Values estimated by a neural network for known or invented materials.

Q: What does ML-hybrid DFT (HSE06) give for trigonal O8 Rb3 Tl1 V2 (P-3m1, #164)?
A: The predicted Eg^dir is 4.27 eV.

Task: estimate the ML-hybrid DFT (HSE06) result for monoclinic Ca2 Cs2 O3 (P2_1/c, #14).
Answer: predicted Eg^dir 4.12 eV

Task: estimate the ML-r²SCAN+U result for monoclinic Ag2 Na1 O2 (C2/m, #12).
Answer: predicted Eg^dir 0.64 eV

Q: What does ML-DFT (r2SCAN) give for monoclinic Ba3 O5 Zn2 (C2/m, #12)?
A: The predicted Eg^dir is 2.60 eV.